Estimates, from a fitted model

ML-estimated volume modulus [GPa]
K(FeBi3)4, 50
Zn$_{0.8}$Mg$_{1.2}$FeH$_6$, 68
Ba3Mo4V2O3, 100
KH$_3$Co, 33
Rh$_{2.04}$Zn$_{1.41}$Si$_{0.59}$, 200
LaSi$_{12}$Os$_4$, 190
K$_3$Pr$_3$Nd$_2$Se$_9$, 38
NbZrInC, 160